Approximate values: calculated results with some random noise added.

For reference, the approximate DFT-HSE06 interfacial interstitial energy relative to the main interface site for Br (interstitial) at the boundary between the Si$_{0.5}$Ge$_{0.5}$ layer and the underlying Ge(001) (1.55×10¹⁴/cm²) (remark: the alloy is an ordered stand-in) is about -0.01 eV.
For I4/mmm SrO2(001) on P41212 TeO2(100), the valence band offset of SrO$_2$ with respect to TeO$_2$ expected from approximate r2SCAN+rVV10 with HSE06 band edges is about 1.0 eV.
The conduction band offset of In$_{0.1875}$Al$_{0.8125}$As with respect to InAs$_{0.25}$P$_{0.75}$ obtained with approximate HSE06+SOC for the InAs$_{1-x}$P$_x$ (x = 0.75)/In$_x$Al$_{1-x}$As (x = 0.1875) interface, (001) orientation, at the in-plane lattice constant of InP is 0.7 eV.
Note on P on C's site next to Si on C's site in 4H-SiC (P63mc): complex binding energy ($\mathrm{P_{C}}^{+}$ + $\mathrm{Si_{C}}^{0}$ → ($\mathrm{P_{C}}$–$\mathrm{Si_{C}}$)$^{+}$, positive means attraction) with approximate DFT-HSE06 is 0.15 eV.
The approximate DFT-HSE06 number for the complex binding energy (E$_F$ = E$_v$ + E$_g$/2, positive means attraction) of P on the In site adjacent to P on the In site ($\mathrm{P_{In}}$–$\mathrm{P_{In}}$) in zinc-blende indium phosphide is about 0.33 eV.
The approximate DFT-HSE06 functional places the transfer energy from bulk Si to bulk Ge for substitutional Se on Ge or Si sites at the Ge/Si(001) interface (1.69×10¹⁴/cm²) at about 0.0 eV.
What does approximate r2SCAN+rVV10 with HSE06 band edges give for the conduction band offset of GeH with respect to Mo$_{0.75}$W$_{0.25}$Te$_2$ of monolayer germanium monohydride stacked on monolayer Mo$_x$W$_{1-x}$Te$_2$ (x = 0.75)? 0.74 eV.
Result for interstitial Ag diffusion in α-quartz germanium dioxide (P3$_1$21, singly positive), approximate DFT-HSE06 level, migration barrier E$_m$ in the [0 0 1] direction: about 0.0 eV.
The predicted metastable charge-state transition level (+/0) under the CBM for Si-site P adjacent to C-site N ($\mathrm{P_{Si}}$–$\mathrm{N_{C}}$) in 3C-silicon carbide (F-43m), using approximate DFT-HSE06, is about 0.41 eV.
